Estimated by a model fitted to DFT

| formula | method | ideal work of separation [J/m²] |
|---|---|---|
| I4/mmm NbGa3(101) on Pm-3m CoAl(110) | surrogate r2SCAN+rVV10 | 3.41 |
| CoSi(100) [P213] covered by TiAlN2(001) [P4/mmm] [rock salt (100)] | surrogate r2SCAN+rVV10 | 2.49 |